A fitted model's guesses for possibly hypothetical materials

At the ML-HSE06+SOC level, an In$_{0.1875}$Ga$_{0.8125}$P/AlAs$_{0.6875}$P$_{0.3125}$ heterostructure, (001) orientation, at the in-plane lattice constant of Si$_{0.125}$Ge$_{0.875}$ (remark: this method failed a lab check) shows a hole barrier from the first layer into the second of 0.30 eV.
According to ML-r2SCAN+rVV10 with HSE06 band edges, Pnma Cd2GeAs4(001) on I-42d AgGaSe2(103) has a valence offset (film less substrate) of 0.65 eV.
At the ML model of the study of adsorption in HSE06+D4 (starting from r2SCAN+rVV10's structures) level, the (100) surface plane of cubic scandium monoarsenide in No. 225 shows an adsorption energy of O by HSE06+D4 of 0.40 eV.
According to ML-r2SCAN with HSE06 band edges, a lithium dopant on a zinc site ($\mathrm{Li_{Zn}}$) in rhombohedral Zn$_{4}$MnSe$_{5}$ in No. 160 (remark: further charges may be stable) has a transition level above valence band (0/-1) of 0.19 eV.
According to ML-DFT-r2SCAN, Ca7Sn8MoF40 in P-1 has a shear modulus of 18.2 GPa.
According to ML-DFT-r2SCAN, amorphous Si$_{0.47}$P$_{0.42}$Ti$_{0.11}$O$_{2.21}$ (remark: a learned potential made the glass) has a static dielectric constant of 5.31.
At the ML model of a dielectric-dependent hybrid+SOC level, a Ba$_{0.5}$Ca$_{0.5}$HfO$_{3}$/LaScO$_{3}$ heterostructure, (001) orientation, at the in-plane lattice constant of YLuO$_{3}$ (remark: this method failed a lab check) shows a hole barrier from the first layer into the second of -0.55 eV.
At the ML-r2SCAN+rVV10 level, amorphous Se$_{0.64}$As$_{0.26}$Ge$_{0.1}$ (remark: a learned potential made the glass) shows a density of 4.29 g/cm³.
According to ML-DFT-HSE06, tetragonal LaDy$_{3}$Pa$_{4}$O$_{16}$ in No. 115 (remark: 4f levels left out) has a predicted band gap of 4.42 eV.
At the ML-HSE06+SOC level, a GaAs$_{0.4375}$Sb$_{0.5625}$/Al$_{0.5}$Ga$_{0.5}$As$_{0.375}$Sb$_{0.625}$ heterostructure, (001) orientation, at the in-plane lattice constant of InAs (remark: this method failed a lab check) shows a hole barrier from the first layer into the second of 0.23 eV.
According to ML-DFT-r2SCAN, amorphous ZrO$_{2}$ covered by Ti$_{3}$Au (remark: a learned potential made the glass) has a unrelaxed work of separation of 3.84 J/m².
At the ML model of the study of a defect (r2SCAN+rVV10, against HSE06's band edges) level, hydrogen at an interstitial site ($\mathrm{H_{i}}$) in orthorhombic Sr$_{3}$Al$_{2}$N$_{4}$ in No. 52 (remark: further charges may be stable) shows a defect's formation energy in mid-gap, under the growth that favours it of 0.64 eV.
At the ML-DFT-r2SCAN level, H4HfGeO6 in Cc shows a hole mass of 6.3 m_e.
At the ML-HSE06+SOC level, Al0.8125Ga0.1875P/Al0.0625Ga0.9375P0.875Sb0.125 on GaP(001) (remark: this method failed a lab check) shows an electron barrier from the first layer into the second of 0.37 eV.
At the ML-DD-r2SCANH with spin-orbit coupling level, orthorhombic CsK$_{2}$MgF$_{5}$ in No. 71 shows a predicted band gap of 11.26 eV.
According to ML-r2SCAN with hybrid band edges, after melting in r2SCAN, amorphous Al2Hf2O7 on InGaAs2 (remark: this method failed a lab check) has an electron barrier of 3.09 eV.
At the ML-r2SCAN with HSE06 band edges level, an iron dopant on a tin site ($\mathrm{Fe_{Sn}}$) in monoclinic AuSnS$_{2}$ in No. 9 (remark: further charges may be stable) shows a transition level above valence band (0/-1) of 0.89 eV.
According to ML-HSE06+SOC, a GaAs$_{0.875}$P$_{0.125}$/AlP heterostructure, (001) orientation, at the in-plane lattice constant of AlP (remark: this method failed a lab check) has a hole barrier from the first layer into the second of 1.25 eV.
At the ML-DFT-r2SCAN level, the (010) surface plane of orthorhombic Y$_{2}$PdGeSi$_{2}$ in No. 26 shows a work function of 3.77 eV.
According to ML-RPBE, the (116) surface of Y2TiIr4Ge3 in P-4m2 has an adsorption energy of H by RPBE of -0.72 eV.
At the ML-DFT-HSE06 level, monoclinic FrK$_{3}$Zn$_{2}$Sn$_{2}$ in No. 6 shows a predicted band gap of 0.62 eV.
According to ML-DFT-r2SCAN, tetragonal Co$_{8}$Ti in No. 139 has a shear modulus of 88 GPa.
At the ML-DFT-r2SCAN level, the (110) surface plane of orthorhombic Li$_{3}$AgS$_{2}$ in No. 72 shows a surface energy of 0.48 J/m².
According to ML-r2SCAN+rVV10, cubic C (110) covered by As$_{2}$Se$_{3}$ (010), coincidence cell 3 (remark: this method failed a lab check) has a work of separation of 1.26 J/m².
At the ML-DFT-HSE06 level, Ac2ZrN2S2 in I4/mmm shows a predicted band gap of 1.60 eV.
At the ML-DFT-r2SCAN level, Sn3Ti on amorphous Al2O3 with 4.5 O/nm² between them (remark: a learned potential made the glass) shows a unrelaxed work of separation of 2.11 J/m².
At the ML-r2SCAN+rVV10 level, tetragonal CuZnAuSnS$_{4}$ in No. 82 shows a predicted band gap of 0.23 eV.
At the ML-r2SCAN+rVV10 level, PbBrF (001) covered by Y$_{2}$SiO$_{5}$ (20$\bar{1}$) (remark: this method failed a lab check) shows a work of separation of 0.52 J/m².
According to ML-DFT-r2SCAN, HgGa2SeS3 in P1 (temperature: 300) has a mean lattice thermal conductivity with one isotope of each element at 300 K by the Boltzmann equation in r2SCAN of 1.97 W/(m K).
At the ML-DFT-r2SCAN level, the (221) surface plane of cubic AuIr$_{3}$ in No. 221 shows a work function of 5.23 eV.
According to ML-DFT-r2SCAN, the (010) surface plane of orthorhombic Sc$_{3}$GaN in No. 63 has a surface energy of 1.53 J/m².
At the ML-r2SCAN+rVV10 with HSE06 band edges level, a Re (0001) coating on scheelite-structured LiYF$_{4}$ (112) shows an electron barrier of 4.15 eV.